# Properties predicted by machine learning (not simulated directly)

ML-r²SCAN run on Y4MoWC6 (Pnma) finished: plasma frequency = 2.10 eV
ML-r²SCAN run on orthorhombic ScMgCu10 intermetallic (Pmmm, No. 47) finished: plasma frequency = 5.62 eV
ML-r²SCAN run on trigonal Sr2Ca3Sn2Pd8 intermetallic (P31m, No. 157) finished: plasma frequency = 3.64 eV
ML-r²SCAN run on Zr2Fe3Cu (P63/mmc) finished: plasma frequency = 2.39 eV